Approximate values: calculated results with some random noise added.

The approximate HSE06 with spin–orbit coupling data give the conduction band offset of Hg₀.₃₁₂₅Mg₀.₆₈₇₅Te with respect to MgTe for the MgTe/Mg₀.₆₈₇₅Hg₀.₃₁₂₅Te heterojunction grown on CdTe(110) as about -0.82 eV.
Checked the approximate r2SCAN upper bound on the 3D migration barrier for F migration by the interstitial mechanism in WSe2 (P63/mmc, bulk 2H, charge -1) (remark: r2SCAN's barrier changed by -0.10 eV from the smaller supercell to the larger, so it may not be converged in the cell's size) and got about 3.6 eV.
If you need the bulk-to-interface segregation energy ΔE_seg (GaAs bulk reference) for Sc replacing Ga or In at the interface of In₀.₂₅Ga₀.₇₅As grown on GaAs(001) (1.56×10¹⁴ per cm²), approximate r2SCAN gives -0.34 eV.
When the (F(O) + Hᵢ) complex in rutile SnO₂ (No. 136) is treated with approximate HSE06, the pairing energy (energy cost of separating the pair) for F(O)⁺¹ + Hᵢ⁺¹ ⇌ (F(O)–Hᵢ)⁺² is about -0.32 eV.
The approximate r2SCAN result for the diffusivity activation energy EA of the Co–vacancy pair moving on the Ni sublattice in fcc Ni is about 2.9 eV.
For V2C on β-Ga2O3(100) (remark: this method failed its lab check), the approximate r²SCAN with HSE06 band edges n-type SBH is 0.6 eV.
For the E_seg (bulk → site) of the Ga_Si defect at film site 5 of Si/a-Ti₀.₅₀Si₀.₅₀ interface sample 1 (coordination environment: 5 Ti, 3 Si), approximate r²SCAN (VASP, relaxed) yields -0.8 eV.
Within approximate HSE06, the (0 0 1) in-plane migration barrier for interstitial B diffusion in tetragonal SnO (q=+1) (remark: r2SCAN's barrier changed by +0.57 eV from the smaller supercell to the larger, so it may not be converged in the cell's size) comes to about 1.1 eV.
For PtSeTe on WTeS (remark: this method failed a lab check: barrier for holes), approximate r²SCAN+rVV10 with HSE06 band edges gives the valence band offset of WTeS with respect to PtSeTe as about -0.7 eV.
